Predictions of a model fitted to DFT for known or invented materials

According to ML-r2SCAN+rVV10, amorphous Na58Si36Y6 oxide (remark: a learned potential made the glass) has a formation energy per atom (E_form) of -2.68 eV atom⁻¹.
At the ML-r2SCAN meta-GGA level, amorphous Ir79B17Co4 (remark: a learned potential made the glass) shows a formation energy per atom (E_form) of 0.03 eV atom⁻¹.
According to ML-r2SCAN+rVV10, amorphous Si50Hg43Y7 oxynitride with 8% N (remark: a learned potential made the glass) has a formation energy per atom (E_form) of -2.16 eV atom⁻¹.
According to ML-r2SCAN+rVV10, amorphous Hf46Zr36Cr18 oxide (remark: a learned potential made the glass) has a formation energy per atom (E_form) of -3.42 eV atom⁻¹.
At the ML-r2SCAN+rVV10 level, a-Hf32Mg7O40.9N20.1 (remark: a learned potential made the glass) shows a formation energy per atom (E_form) of -2.93 eV atom⁻¹.
According to ML-r2SCAN+rVV10, amorphous In78Mg12Si10 oxide (remark: a learned potential made the glass) has a formation energy per atom (E_form) of -2.03 eV atom⁻¹.
At the ML-r2SCAN+rVV10 level, amorphous Sn42In34Na16Zn8 oxide (remark: a learned potential made the glass) shows a formation energy per atom (E_form) of -1.78 eV atom⁻¹.
According to ML-r2SCAN+rVV10, amorphous strontium-tellurium-selenium (26 at.% Sr, 41 at.% Te and 33 at.% Se) (remark: a learned potential made the glass) has a formation energy per atom (E_form) of -0.69 eV atom⁻¹.
At the ML-r2SCAN+rVV10 level, amorphous Nb70Co30 oxide (remark: a learned potential made the glass) shows a formation energy per atom (E_form) of -2.64 eV atom⁻¹.
According to ML-r2SCAN+rVV10, a-Al23.2Si9.8Zn6.3O60.7 (remark: a learned potential made the glass) has a formation energy per atom (E_form) of -2.92 eV atom⁻¹.
According to ML-r2SCAN+rVV10, a-Al20.2Hf9.9Si6.6O63.3 (remark: a learned potential made the glass) has a formation energy per atom (E_form) of -3.30 eV atom⁻¹.
At the ML-r2SCAN+rVV10 level, a-Ge15.4K8.9Ca8.5Si7.7O59.3 (remark: a learned potential made the glass) shows a formation energy per atom (E_form) of -2.44 eV atom⁻¹.
At the ML-r2SCAN+rVV10 level, amorphous arsenic-antimony-selenium (2 at.% As, 61 at.% Sb and 37 at.% Se) (remark: a learned potential made the glass) shows a formation energy per atom (E_form) of -0.05 eV atom⁻¹.
At the ML-r2SCAN+rVV10 level, a-Hf15.5P9.6Al7.9O66.9 (remark: a learned potential made the glass) shows a formation energy per atom (E_form) of -3.23 eV atom⁻¹.
According to ML-r2SCAN+rVV10, a-Y18.7Si14.1Ca5.4O61.8 (remark: a learned potential made the glass) has a formation energy per atom (E_form) of -3.50 eV atom⁻¹.
At the ML-r2SCAN+rVV10 level, a-Ga2Te3 (remark: a learned potential made the glass) shows a formation energy per atom (E_form) of -0.26 eV atom⁻¹.
At the ML-r2SCAN+rVV10 level, a-Ta19.2Sr16.4O64.4 (remark: a learned potential made the glass) shows a formation energy per atom (E_form) of -3.23 eV atom⁻¹.
At the ML-r2SCAN+rVV10 level, amorphous In63Zn21Ga16 oxide (remark: a learned potential made the glass) shows a formation energy per atom (E_form) of -1.77 eV atom⁻¹.
According to ML-r2SCAN+rVV10, a-Hf23.5Sc17O34N25.6 (remark: a learned potential made the glass) has a formation energy per atom (E_form) of -2.88 eV atom⁻¹.
At the ML-r2SCAN+rVV10 level, amorphous Si58P24Pt18 oxide (remark: a learned potential made the glass) shows a formation energy per atom (E_form) of -2.51 eV atom⁻¹.
According to ML-r2SCAN+rVV10, amorphous indium-zinc-arsenic-tellurium (26 at.% In, 18 at.% Zn, 17 at.% As and 39 at.% Te) (remark: a learned potential made the glass) has a formation energy per atom (E_form) of -0.25 eV atom⁻¹.
According to ML-r2SCAN+rVV10, a-Zn24Hf9.1Sn8.3O58.7 (remark: a learned potential made the glass) has a formation energy per atom (E_form) of -2.18 eV atom⁻¹.
At the ML-r2SCAN+rVV10 level, a-Al19.9Ta10.1Ge4.9O65 (remark: a learned potential made the glass) shows a formation energy per atom (E_form) of -2.92 eV atom⁻¹.
According to ML-r2SCAN meta-GGA, amorphous titanium-niobium-boron (38 at.% Ti, 13 at.% Nb and 49 at.% B) (remark: a learned potential made the glass) has a formation energy per atom (E_form) of -0.46 eV atom⁻¹.
According to ML-r2SCAN+rVV10, a-B15Al11.9Si9.6Zn1.9O61.5 (remark: a learned potential made the glass) has a formation energy per atom (E_form) of -2.80 eV atom⁻¹.
According to ML-r2SCAN+rVV10, a-IGTO (Sn:Ga:In = 43:32:25) (remark: a learned potential made the glass) has a formation energy per atom (E_form) of -1.83 eV atom⁻¹.
At the ML-r2SCAN+rVV10 level, a-Sc19.8Zr16.8O63.4 (remark: a learned potential made the glass) shows a formation energy per atom (E_form) of -3.73 eV atom⁻¹.
At the ML-r2SCAN+rVV10 level, amorphous zirconium-germanium (53 at.% Zr and 47 at.% Ge) (remark: a learned potential made the glass) shows a formation energy per atom (E_form) of -0.61 eV atom⁻¹.
At the ML-r2SCAN+rVV10 level, amorphous indium-lanthanum-sulfur (37 at.% In, 15 at.% La and 48 at.% S) (remark: a learned potential made the glass) shows a formation energy per atom (E_form) of -1.01 eV atom⁻¹.
According to ML-r2SCAN+rVV10, amorphous Si86Ti9Sr5 oxynitride with 31% N (remark: a learned potential made the glass) has a formation energy per atom (E_form) of -2.35 eV atom⁻¹.
According to ML-r2SCAN meta-GGA, amorphous Co69W20Zr11 (remark: a learned potential made the glass) has a formation energy per atom (E_form) of 0.15 eV atom⁻¹.
At the ML-r2SCAN+rVV10 level, amorphous Hf49La33Si18 oxynitride with 19% N (remark: a learned potential made the glass) shows a formation energy per atom (E_form) of -3.22 eV atom⁻¹.